Surrogate-model predictions

P-3m1 Ge2Sb2Te5(0001) on P63/mmc Li3P(10-10) | estimated r2SCAN+rVV10 | work of separation W_sep: 0.41 J m-2
P-3m1 PdTe2(0001) on Fm-3m DyH2(111) | estimated r2SCAN+rVV10 | work of separation W_sep: 1.47 J m-2